| compound | symmetry | functional | valence spin splitting [meV] |
|---|---|---|---|
| LiInSnP₄W₂O₂₀ | P-1 | ML-r²SCAN with spin–orbit coupling | 0.0 |